Within ML-r2SCANh, Tm2O2Te (I4/mmm) is found to have a low-frequency dielectric constant of 23.8.

Within ML-r2SCAN with HSE06 band edges, S-site N in NaErS2 (#166) (remark: further charges may be stable; 4f levels left out) is found to have a (0/1-) CTL above the VBM of 0.73 eV.

the NaZn2S4(100) surface (#227) was studied in ML-RPBE, where its H adsorption energy (RPBE) equals -0.53 eV.

Ni5CuP4 (#119) was studied in ML-r²SCAN, where its modulus of rigidity (G) equals 51 GPa.

Sr3Al2O6 (#12) was studied in ML-r²SCAN, where its predicted bandgap equals 3.59 eV.

the Ge(111)/VN interface was studied in ML-r2SCAN with HSE06 band edges (remark: this method failed a lab check), where its n-type Schottky barrier equals 0.72 eV.

The (0001) surface of InAlMo2O8 (P-3m1) (from the bulk band edges) was studied in ML-HSE06, where its ionisation energy equals 7.30 eV.

the SrIrIn3(110) surface (#63) was studied in an ML model of the study of adsorption in HSE06 (starting from r2SCAN's structures), where its adsorption energy E_ads of S at the HSE06 level equals -1.58 eV.

the Ca3Y2Ga5Ni2Ag9(100) surface (#129) was studied in ML-r²SCAN, where its work function equals 3.73 eV.

the Ca0.5Sr0.5HfO3/BaTi0.5Zr0.5O3 interface grown on BaZrO3(001) was studied in an ML model of a dielectric-dependent hybrid+SOC (remark: this method failed a lab check), where its conduction band discontinuity ΔE_c (positive if higher in BaZr0.5Ti0.5O3) equals -1.90 eV.

Within ML-r2SCAN+rVV10, amorphous Al90W10 oxynitride with 32% N (remark: a learned potential made the glass) is found to have a modulus of elasticity of 175 GPa.

ScFe2Rh3O7 (P4/nmm) was studied in ML-r²SCAN, where its plasma frequency equals 2.01 eV.

Ge0.51Hf0.28Sc0.16Si0.05O1.92 glass was studied in ML-r2SCAN with HSE06's shift (remark: a learned potential made the glass; this method failed a lab check), where its predicted Tauc gap equals 5.08 eV.

Y12Fe46Ag5Au2 (#47) was studied in ML-r²SCAN, where its bulk modulus B_0 equals 113 GPa.

Within ML-r2SCAN+U, KRh(SO4)2 (C2/m) is found to have a formation energy of -1.55 eV atom⁻¹.

The (103) surface of La3RhSn (Pnma) was studied in ML-r2SCAN+rVV10, where its work function equals 2.89 eV.

CdSeO4·H2O (#14) was studied in ML-r²SCAN (remark: without LO-TO splitting), where its top zone-centre optical mode equals 3358 cm^-1.

MnTi on amorphous HfO2 was studied in ML-r²SCAN (remark: a learned potential made the glass), where its unrelaxed work of adhesion equals 3.62 J m⁻².

Within ML-r2SCAN with HSE06 band edges, a Si vacancy in Si3Ir2S3 (#148) (at the chemical potential limit most favorable to the defect) (remark: further charges may be stable) is found to have a ΔH_f (E_F = E_VBM + E_g/2) of 2.50 eV.

Within ML-r2SCAN with HSE06 band edges, antisite Cs on the Lu sublattice in Cs2Li3Lu9O16 (#164) (at the chemical potential limit most favorable to the defect) (remark: further charges may be stable) is found to have a ΔH_f (E_F = E_VBM + E_g/2) of 1.92 eV.

Within ML-r²SCAN, the GaP(110)/Ti3Ir interface is found to have an interfacial energy per unit area (γ_int) of -0.08 J m⁻².

Within ML-DD-RSH-CAM, F vacancy in MgZn2F6 (Fm-3m) (remark: further charges may be stable) is found to have a (0/1-) CTL above the VBM of 9.15 eV.

Within an ML model of the study of a defect (r2SCAN, against HSE06's band edges), N-site C in YAl3N4 (#8) (remark: further charges may be stable) is found to have a defect formation energy (DFE) with E_F at the center of the band gap, under defect-favoring growth conditions of 0.85 eV.

Within ML-r²SCAN, Zn7CrPt4 (R3m) is found to have an intrinsic resistivity at 300 K of 22.2 μΩ-cm.